Estimated by a model fitted to DFT

When triclinic HfZrO4(001) [baddeleyite (001)] with a Sb(0001) overlayer is calculated with ML-r2SCAN+rVV10 (remark: this method failed a lab check: work of separation), the work of separation is 0.42 J/m².
When RbLaSe2(0001) with a Na(110) overlayer is calculated with ML-r2SCAN+rVV10 (remark: this method failed a lab check: work of separation), the work of separation is 0.38 J/m².
We ran ML-r2SCAN+rVV10 on KAuO2(010) with a Zr3Te(101) overlayer (remark: this method failed a lab check: work of separation) and found that its work of separation is 1.85 J/m².
When AgScO2(0001) with a CdP2(100) overlayer is calculated with ML-r2SCAN+rVV10, the work of separation is 1.71 J/m².
We ran ML-r2SCAN+rVV10 on Sn2S3(001) with a CaGa4O7(20-1) overlayer and found that its work of separation is 0.47 J/m².
When cubic C(111) with a BaSe3(100) overlayer is calculated with ML-r2SCAN+rVV10, the work of separation is 1.42 J/m².
When AlP(110) with an Ag(100) overlayer is calculated with ML-r2SCAN+rVV10 (remark: this method failed a lab check: work of separation), the work of separation is 1.21 J/m².
When rock salt-structured KBr(110) covered by Nb(110) is calculated with ML-r2SCAN+rVV10 (remark: this method failed a lab check: a work of adhesion's change between two substrates), the work of separation is 0.52 J/m².
We ran ML-r2SCAN+rVV10 on P4/nmm AgLaOS(001) on R-3 La4Ti3O12(0001) and found that its work of separation is 1.06 J/m².
When scheelite-structured SrMoO4(001) covered by La(001) is calculated with ML-r2SCAN+rVV10 (remark: this method failed a lab check: a work of adhesion's change between two substrates), the work of separation is 1.36 J/m².
When InS(010) with a Nb2GaC(0001) overlayer is calculated with ML-r2SCAN+rVV10 (remark: this method failed a lab check: work of separation), the work of separation is 3.76 J/m².
We ran ML-r2SCAN+rVV10 on Ti5Te4(110) with a Hf(10-11) overlayer and found that its work of separation is 2.27 J/m².
When CuAu3(111) with a β-Co(110) overlayer is calculated with ML-r2SCAN+rVV10, the work of separation is 3.33 J/m².
When P6422 TaSi2(0001) on I4/mmm Na2HgO2(001) is calculated with ML-r2SCAN+rVV10 (remark: this method failed a lab check: work of separation), the work of separation is 1.73 J/m².
We ran ML-r2SCAN+rVV10 on SrMoO4(001) with a ZrS3(001) overlayer and found that its work of separation is 0.26 J/m².
When GaAs(111)B with a ScNi2(111) overlayer is calculated with ML-r2SCAN+rVV10 (remark: this method failed a lab check: work of separation), the work of separation is 2.75 J/m².
We ran ML-r2SCAN+rVV10 on RuAs2(101) with a LiAlSi(100) overlayer and found that its work of separation is 2.36 J/m².
When YGa2(0001) with a Sr3SnO(100) overlayer is calculated with ML-r2SCAN+rVV10, the work of separation is 1.76 J/m².
When TiSi2(111) (C54 type) covered by Zn(0001) is calculated with ML-r2SCAN+rVV10 (remark: this method has passed no lab check, and failed one on pairs that react), the work of separation is 1.41 J/m².
When Ho2O2Se(01-11) with a CsCuO(110) overlayer is calculated with ML-r2SCAN+rVV10, the work of separation is 0.39 J/m².
When Ru(10-10) with a Zr5Al3C(10-10) overlayer is calculated with ML-r2SCAN+rVV10, the work of separation is 4.62 J/m².
When P4/mbm Ta3B2(110) on Pnma PdSi(101) is calculated with ML-r2SCAN+rVV10, the work of separation is 4.35 J/m².
When GaAs(110) with a TiSi2(021) [Cmcm] overlayer is calculated with ML-r2SCAN+rVV10 (remark: this method failed a lab check: work of separation), the work of separation is 1.2 J/m².
We ran ML-r2SCAN+rVV10 on Li3N(11-20) with a Bi2O2Se(101) overlayer and found that its work of separation is 1.87 J/m².
We ran ML-r2SCAN+rVV10 on Bi2Se3(0001) with a cubic ZrO2(111) overlayer and found that its work of separation is 0.26 J/m².
We ran ML-r2SCAN+rVV10 on W5Si3-structured W5Si3(101) covered by Ba(110) (remark: this method has passed no lab check, and failed one on pairs that react) and found that its work of separation is 2.11 J/m².
We ran ML-r2SCAN+rVV10 on LuIr2(111) with a Ru(10-10) overlayer and found that its work of separation is 4.67 J/m².
We ran ML-r2SCAN+rVV10 on Ni3S2(01-12) with a SrMg(110) overlayer and found that its work of separation is 2.32 J/m².
We ran ML-r2SCAN+rVV10 on ZnTe(110) with a Cu2GeS3(010) overlayer and found that its work of separation is 0.35 J/m².
We ran ML-r2SCAN+rVV10 on CdP2(010) with an AlInN2(010) [wurtzite (10-10)] overlayer and found that its work of separation is 1.11 J/m².
When Au2O3(010) with a ZnPtF6(01-12) overlayer is calculated with ML-r2SCAN+rVV10, the work of separation is 0.72 J/m².
When Au(100) with a ZrAl3(001) overlayer is calculated with ML-r2SCAN+rVV10, the work of separation is 3.47 J/m².